Surrogate-model predictions

Task: estimate the surrogate r2SCAN+rVV10 result for Co(0001) in contact with CaTiO3(100) (orthorhombic perovskite type) (remark: this method failed a lab check: a work of adhesion's change between two substrates).
Answer: work of separation 1.29 J/m²

Task: estimate the surrogate r2SCAN+rVV10 result for hexagonal ScTe(10-10) deposited on full-Heusler Co2FeAl(111).
Answer: work of separation 2.15 J/m²